Values estimated by a neural network for known or invented materials (not calculations).

TlBN2 (#166) by ML-hybrid DFT (HSE06) => estimated smallest direct gap 1.56 eV
Ca6Bi2C3Cl12O6 (#14) by ML-DFT (r2SCAN) => estimated smallest direct gap 3.76 eV